However they are worded, all statements below give machine-learned estimates of the named method's results, not calculations or measurements. Some random noise has been added.

As for an overlayer of Sn(100) on Al2O3(100) (β-gallia structure) with 8.2e14 Cl atoms per square centimetre at the buried interface (remark: this method failed a lab check: a work of adhesion's change between two substrates), the film-substrate work of separation (including relaxation, with the impurity remaining on the surface where it is more stable) with ML-r2SCAN+rVV10 comes out at 0.36 J/m².
According to ML-r2SCAN, the work of separation (relaxed, with the impurity staying on whichever surface gives the lower energy) for a film of K(110) on FeB-type TiSi(001) with Cr at a coverage of 1.57 ML at the interface (remark: not checked against measurements) equals 0.9 J/m2.
For the NiAl(110)/Y-ended YB2(0001) (aluminium diboride structure) junction incorporating 9.6 atoms/nm² of F (remark: this method has passed no lab check, and failed one on pairs that react), ML-r2SCAN+rVV10 gives the separation energy per unit area (after relaxation, impurity kept on the side that minimizes the energy) as 0.2 J/m2.
The relaxed separation energy per unit area obtained with ML-r2SCAN for an overlayer of Pd(111) on ZnO(10-10) (wurtzite structure) with 12.9 atoms of C per square nanometre at the buried interface (remark: not checked against measurements) is 1.1 J/m².
With the ML-r2SCAN+rVV10 functional, the relaxed work of separation (impurity left on the energetically preferred surface) for the Au(111)/Pt-ended delafossite-type PtCoO2(0001) interface after the addition of F at a coverage of 1/4 ML (remark: this method has passed no lab check, and failed one on pairs that react) works out to about 1.8 J/m².
Based on ML-r2SCAN+rVV10, the relaxed adhesion energy (work per area to split the interface, minimized over which surface keeps the impurity) for a film of CuPd(110) on PdCoO2(01-12) (delafossite structure) with 7.7e14 F atoms per square centimetre at the interface (remark: this method has passed no lab check, and failed one on pairs that react) is estimated at 1.7 J/m².
With exchange and correlation described by ML-r2SCAN, the relaxed interfacial work of separation for an overlayer of Ir(001) on RuO2(110) (rutile structure) with 6.4 C atoms per square nanometre at the buried interface (remark: not checked against measurements) is 1.2 J/m2.
The table lists the ML-r2SCAN relaxed film-substrate work of separation for NiAl(110) deposited over 5.2 atoms/nm² of B on BeAl2O4(100) (olivine structure) (remark: not checked against measurements) as about 1.3 J/m².
The ML-r2SCAN prediction for the separation energy per unit area (after relaxation, impurity kept on the side that minimizes the energy) of the Pd(001)-on-Pd-ended PdCoO2(0001) (delafossite structure) interface carrying 12.2 S atoms per square nanometre (remark: not checked against measurements) is 1.7 J/m².
Using ML-r2SCAN+rVV10, we find that the film-substrate work of separation (including relaxation, with the impurity remaining on the surface where it is more stable) for a film of CuPd(110) on Sr-ended SrVO3(001) (cubic perovskite structure) with an amount of S equivalent to 1/3 ML at the interface (remark: this method has passed no lab check, and failed one on pairs that react) is 1.2 J/m².
The impurity-modified work of separation for the Ag(111)/tetragonal zirconia-type HfO2(101) interface after the addition of 11.1 C atoms per square nanometre (remark: this method failed a lab check: a work of adhesion's change between two substrates), according to ML-r2SCAN+rVV10, is 0.9 J/m2.
The ML-r2SCAN+rVV10 data give the work of separation (relaxed, with the impurity staying on whichever surface gives the lower energy) for an overlayer of Al3Sc(111) on B-ended HfB2(0001) (aluminium diboride structure) with a sheet density of 5.4e14 Cr atoms per cm² at the buried interface (remark: this method has passed no lab check, and failed one on pairs that react) as about 4.2 J/m².
According to ML-r2SCAN, the work of adhesion (energy per area to part the interface into relaxed surfaces, leaving the impurity where the energy is lower) for TiAl(101) bonded to TaN-ended ε-Fe2N-type Ta2N(11-21) with F at a dose of 1.3e15 cm^-2 in between (remark: not checked against measurements) equals 0.8 J/m2.
For a system consisting of Ru(0001) bonded to IrSi(011) (MnP structure) with N at 0.46 monolayer coverage in between (remark: not checked against measurements), the ML-r2SCAN relaxed separation energy per unit area is 1.5 J/m².
Turning to Au(111) on B-type pentoxide-type Nb2O5(111) with H at a dose of 5.0e14 cm^-2 trapped beneath the film (remark: this method failed a lab check: a work of adhesion's change between two substrates), the ML-r2SCAN+rVV10 relaxed interfacial work of separation amounts to 0.4 J/m2.
For the interface between Y(0001) and β-YF3-type YF3(010) containing 4.5e14 atoms/cm² of B (remark: this method failed a lab check: a work of adhesion's change between two substrates), ML-r2SCAN+rVV10 gives the relaxed work of separation (cost per unit area of detaching the film, with the impurity on the more favourable face) as about 0.89 J/m².
